Compound & Symmetry & System & Method & WF [eV] \\
\hline
Er3Sb2Se & Immm & (001) surface & ML-RPBE & 3.08 \\
Tl$_2$AgNpS$_4$ & P2/m, No. 10 & (010)-oriented surface & ML-r2SCAN & 4.75 \\
Ag$_3$As & Pmmn, No. 59 & (001)-oriented surface & ML-r2SCAN & 4.58 \\
Ta$_3$Ge$_2$ & P4/mbm, No. 127 & (221)-oriented surface & ML-r2SCAN & 4.33 \\